Estimated by a model fitted to DFT

compound & space group & system & theory & stabilization energy of the pair in B_Hf(+1) + W_Hf(+2) → B_Hf–W_Hf(+3) [eV] \\
\hline
HfO2 & Pca21 & complex of a B_Hf substitution and a tungsten atom occupying a hafnium site & ML-estimated HSE06 & 0.47 \\